Estimated by a model fitted to DFT

According to ML-predicted r²SCAN+rVV10, a TiNiSn(110) [F-43m]/LaOF(001) [P4/nmm] stack has a work of separation of 1.48 J/m².

At the ML-predicted r²SCAN+rVV10 level, Im-3m Li(100) on Fd-3m Gd2Ti2O7(110) (remark: this method failed a lab check: work of separation) shows a work of separation of 1.08 J/m².

At the ML-predicted r²SCAN+rVV10 level, a ScPt3(100) [Pm-3m]/MgF2(100) [P42/mnm] stack (remark: this method failed a lab check: work of separation) shows a work of separation of 0.99 J/m².

According to ML-predicted r²SCAN+rVV10, a BaSb2O6(11-20) [P-31m]/RbN3(112) [I4/mcm] stack has a work of separation of 0.72 J/m².

At the ML-predicted r²SCAN+rVV10 level, a Mo(110) [Im-3m]/Bi(01-12) [R-3m] stack shows a work of separation of 2.67 J/m².

According to ML-predicted r²SCAN+rVV10, Pcca BiGaO3(001) on Pmc21 AlGaN2(100) [wurtzite (11-20)] has a work of separation of 2.71 J/m².

According to ML-predicted r²SCAN+rVV10, a NiSb2(101) [Pnnm]/PbSe(100) [Fm-3m] stack (remark: this method failed a lab check: work of separation) has a work of separation of 0.67 J/m².

According to ML-predicted r²SCAN+rVV10, the Al(001)/quartz-type SiO2(0001) interface (remark: this method failed a lab check: a work of adhesion's change between two substrates) has a work of separation of 0.19 J/m².

At the ML-predicted r²SCAN+rVV10 level, a LaZn5(0001) [P6/mmm]/ScPt3(111) [Pm-3m] stack shows a work of separation of 3.71 J/m².

According to ML-predicted r²SCAN+rVV10, a Nb4O5(101) [P42/nmc]/ScTe(10-10) [P63/mmc] stack has a work of separation of 1.16 J/m².

According to ML-predicted r²SCAN+rVV10, a MoSi2(001) [I4/mmm]/ZnSe(100) [F-43m] stack (remark: this method failed a lab check: work of separation) has a work of separation of 0.94 J/m².

At the ML-predicted r²SCAN+rVV10 level, F-43m ZnSe(100) on P-43m Cu3NbS4(100) shows a work of separation of 1.01 J/m².